Surrogate-model predictions

P4/mmm NbIr(100)/Cmcm ZrTe5(021) junction; ML-r2SCAN+rVV10; work of separation 2.6 J/m²
Fm-3m NiSi2(110)/P4/mmm CuAu(110) junction; ML-r2SCAN+rVV10; work of separation 2.6 J/m²
Fm-3m Ir(100)/I-42d CdSnAs2(100) junction; ML-r2SCAN+rVV10 (remark: this method failed a lab check: work of separation); work of separation 3.2 J/m²
P63/mmc Ru(0001) on R-3 CaSnF6(01-12); ML-r2SCAN+rVV10 (remark: this method failed a lab check: work of separation); work of separation 0.6 J/m²
Pm-3m LaCd(100)/Fdd2 Ba3P4(010) junction; ML-r2SCAN+rVV10 (remark: this method failed a lab check: work of separation); work of separation 1.3 J/m²
Im-3m Mo(100)/P-3m1 BaMg2P2(10-11) junction; ML-r2SCAN+rVV10 (remark: this method failed a lab check: work of separation); work of separation 1.6 J/m²
Cmcm BaPdS2(010)/P6_3/mmc YCuO2(10-10) junction; ML-r2SCAN+rVV10; work of separation 0.7 J/m²
Pm-3m ZrIr3(111)/P6/mmm HfB2(0001) junction; ML-r2SCAN+rVV10; work of separation 5.9 J/m²
AgMg(110)/HfN(110) stack; ML-r2SCAN+rVV10 (remark: this method has passed no lab check, and failed one on pairs that react); work of separation 2.6 J/m²
P63/mmc Ti2AlN(0001) on P63/mmc WB2(0001); ML-r2SCAN+rVV10; work of separation 7.2 J/m²
P6_3/mmc Pm(0001)/Pm-3m SmRh(111) junction; ML-r2SCAN+rVV10; work of separation 2.9 J/m²
R-3m RbLuSe2(11-20)/R-3m KHoS2(0001) junction; ML-r2SCAN+rVV10; work of separation 0.4 J/m²
P4_2/mnm RuO2(101)/Fd-3m LaRh2(110) junction; ML-r2SCAN+rVV10; work of separation 3 J/m²
P21/m ZrTe3(001) on P-3m1 Sc2C(0001); ML-r2SCAN+rVV10; work of separation 2.2 J/m²
P6_3/mmc Pm(0001)/P-3m1 SrZn2P2(0001) junction; ML-r2SCAN+rVV10 (remark: this method failed a lab check: work of separation); work of separation 2.2 J/m²
P6_3/mmc NiSb(0001)/Fm-3m Co2FeAl(100) junction; ML-r2SCAN+rVV10; work of separation 3.3 J/m²
C2/m TiO(201) on I4/mmm In(101); ML-r2SCAN+rVV10; work of separation 1.7 J/m²
Fm-3m Pd(110)/P4/mmm PdHg(101) junction; ML-r2SCAN+rVV10; work of separation 2.7 J/m²
Pnma TiSi(001)/Fd-3m HfW2(100) junction; ML-r2SCAN+rVV10; work of separation 3.9 J/m²
P-3c1 Mg4Nb2O9(0001) on Pnma GdAlO3(110); ML-r2SCAN+rVV10; work of separation 2.1 J/m²
Fm-3m Au(100)/I4/m Ba2CaWO6(001) junction; ML-r2SCAN+rVV10 (remark: this method failed a lab check: work of separation); work of separation 1 J/m²
P-31m BaSb2O6(10-11)/P6_3mc MgTe(11-20) junction; ML-r2SCAN+rVV10; work of separation 0.8 J/m²
Os(0001)/YF3(010) stack; ML-r2SCAN+rVV10 (remark: this method failed a lab check: a work of adhesion's change between two substrates); work of separation 0.4 J/m²
Imma BaAg2(112)/P4/mmm TaRu(110) junction; ML-r2SCAN+rVV10; work of separation 2.3 J/m²
P63/mmc Ti3SiC2(0001) on Pnma Pt2Ge3(100); ML-r2SCAN+rVV10; work of separation 4.1 J/m²
Pnma NiGe(001)/I-42m NiSi3P4(100) junction; ML-r2SCAN+rVV10 (remark: this method failed a lab check: work of separation); work of separation 2 J/m²
Fm-3m Ag(100)/Pcca BiGaO3(001) junction; ML-r2SCAN+rVV10 (remark: this method failed a lab check: work of separation); work of separation 0.8 J/m²
TiAl(101)/B-terminated NbB2(0001) stack; ML-r2SCAN+rVV10 (remark: this method has passed no lab check, and failed one on pairs that react); work of separation 4.5 J/m²
P63/mmc Mg(0001) on I41/amd ScVO4(101); ML-r2SCAN+rVV10 (remark: this method failed a lab check: work of separation); work of separation 1.1 J/m²
Im-3m Ir3Ge7(110) on F-43m TiNiSn(110); ML-r2SCAN+rVV10 (remark: this method failed a lab check: work of separation); work of separation 3.2 J/m²
P6_3/mmc La(0001)/Fm-3m NiSi2(111) junction; ML-r2SCAN+rVV10; work of separation 3.3 J/m²
Fm-3m CoSi2(111)/Pmn2_1 Cu3PSe4(010) junction; ML-r2SCAN+rVV10 (remark: this method failed a lab check: work of separation); work of separation 1.4 J/m²